Machine-learning estimates (not simulated directly):

The dilute limit of Ru doping in zirconium (P63/mmc, #194) was studied in ML-r2SCAN meta-GGA, where its heat of solution from its element equals 0.43 eV.
The (110) surface of Ag3Ga (Pm-3m) was studied in ML-r2SCAN meta-GGA, where its work function equals 4.31 eV.
the β-Ga2O3/β-Al0.25In0.5Ga1.25O3 interface, (−201) orientation, at the in-plane lattice constant of β-Al0.75In0.5Ga0.75O3 was studied in an ML model of a dielectric-dependent hybrid+SOC (remark: this method failed a lab check), where its hole barrier from the first layer into the second equals -0.27 eV.
Within ML-HSE06+SOC, the GaAs1−xSbx (x = 0.8125)/GaSb interface, (001) orientation, at the in-plane lattice constant of InP (remark: this method failed a lab check) is found to have a hole barrier from the first layer into the second of -0.15 eV.